Within ML-PBEsol with spin–orbit coupling, tetragonal CaAu$_4$Pd$_2$ (I4/mmm) is found to have a room-temperature resistivity of 12.5 μΩ·cm.